Rough figures, taken from calculations and perturbed at random

At the approximate HSE06 level, O on C's site next to O on C's site in C (Fd-3m) shows a pair binding energy (positive means attraction) for (O_C–O_C)^{2-} from O_C^{-} + O_C^{-} of 3.9 eV.
At the approximate HSE06 level, the complex formed by silicon-site phosphorus and the silicon vacancy in zinc-blende SiGe (long-range-ordered alloy) (remark: P_Si–v_Si can rearrange into a lower defect; P_Si(+1) can rearrange into a lower defect) shows a pair binding energy (positive means attraction) for neutral defects of 1.21 eV.
According to approximate HSE06, Sn migration by the interstitial mechanism in Si (Fd-3m) (diamond-cubic, charge +2) has a barrier to long-range migration in three dimensions of 1.29 eV.
According to approximate HSE06, the complex formed by oxygen-site carbon and interstitial hydrogen in monoclinic HfO2 (P21/c) has a pair binding energy (positive means attraction) for neutral defects of 3.56 eV.
According to approximate r2SCAN, tin diffusing interstitially in corundum Al2O3 (R-3c) (q=0) (remark: In r2SCAN a form with the displaced host atom further from the guest, or the host further rearranged, lies up to 0.4 eV below the lowest compact form) has a barrier to long-range migration in three dimensions of 2.61 eV.
According to approximate HSE06, the complex formed by indium-site magnesium and indium-site tin in bixbyite In2O3 has a pair binding energy (positive means attraction) for (Mg_In–Sn_In)^{0} from Mg_In^{-} + Sn_In^{+} of 0.42 eV.
At the approximate HSE06 level, Hf on Ge's site next to Y on Ge's site in alpha-quartz GeO2 (P3121) (remark: the host may rearrange around Hf_Ge–Y_Ge(+2); Y_Ge can rearrange into a lower defect; the host may rearrange around Y_Ge(+2); a lower state of Y_Ge(+2) may be missing) shows a pair binding energy (positive means attraction) for (Hf_Ge–Y_Ge)^{2+} from Hf_Ge^{0} + Y_Ge^{2+} of 0.55 eV.
According to approximate HSE06, the complex formed by interstitial hydrogen and interstitial hydrogen in cubic Sc2O3 (Ia-3) has a pair binding energy (positive means attraction) for neutral defects of 3.79 eV.
At the approximate HSE06 level, the complex formed by oxygen-site chlorine and zinc-site copper in zincite (ZnO) shows a pair binding energy (positive means attraction) for (Cl_O–Cu_Zn)^{0} from Cl_O^{+} + Cu_Zn^{0} + e⁻ of 0.32 eV.
According to approximate r2SCAN, iron diffusing interstitially in zinc-blende ZnTe (F-43m) (q=0, unpaired electrons: 2) (remark: The search reached its limit of time before it had tried every likely hop, so a lower path is likelier than usual; By HSE06's final energies the form with 4 unpaired electrons is 0.06 eV lower, but its own barrier failed a test) has a barrier to long-range migration in three dimensions of 1.06 eV.
According to approximate r2SCAN, fluorine diffusing interstitially in fcc Ir (Fm-3m) has a barrier to long-range migration in three dimensions of 1.51 eV.
At the approximate HSE06 level, the complex formed by zirconium-site magnesium and zirconium-site niobium in monoclinic ZrO2 (remark: the host may rearrange around Mg_Zr–Nb_Zr(+2); the host may rearrange around Mg_Zr–Nb_Zr(+1)) shows a (2+/+) defect level above the top of the valence band of 0.52 eV.